Surrogate-model predictions for possibly hypothetical materials

Compound  Space group  Case  Method  Ionization potential [eV]
Cu2VO3(AsO4)  Cm, monoclinic  (010) slab  ML-r2SCAN+U  7.77
CrIn3Ga7O16  I4/m, tetragonal  (001) slab  ML-r2SCAN meta-GGA  4.22
Cs2Zn3Si2  I213, cubic  (100) slab  ML-r2SCAN meta-GGA  2.34
PbTe2O5  Pbcn, orthorhombic  (121) slab  ML-r2SCAN meta-GGA  5.96
Zn2AuInTe4  Pmn21, orthorhombic  (010) slab  ML-r2SCAN meta-GGA  5.17
TlYO3  P63cm  (21-30) surface  ML-r2SCAN meta-GGA  5.70
AgAlTeSe  Cc, monoclinic  (010) slab  ML-r2SCAN meta-GGA  5.75
Ga2AlCrS6  C2/c, monoclinic  (100) slab  ML-r2SCAN meta-GGA  6.53
Mg2HgTe3  Imm2  (100) surface  ML-r2SCAN+rVV10  5.86
Zn2CdTe2S  Cmc21  (100) surface  ML-r2SCAN meta-GGA  5.76
triclinic gadolinium pyrosilicate  -  (010) slab  ML-r2SCAN meta-GGA  6.83
Ag2YAlHf2Se8  P2221  (001) surface  ML-r2SCAN meta-GGA  5.96
MgY2S4  P2/m, monoclinic  (111) slab  ML-r2SCAN meta-GGA  5.78
MgCd2O3  Imm2, orthorhombic  (100) slab  ML-r2SCAN meta-GGA  5.84
Cs6BeCu2GeTe10  F-43m, cubic  (110) slab  ML-r2SCAN+rVV10  3.72
K3ScTe3  C2/m, monoclinic  (20-1) slab  ML-r2SCAN+rVV10  4.07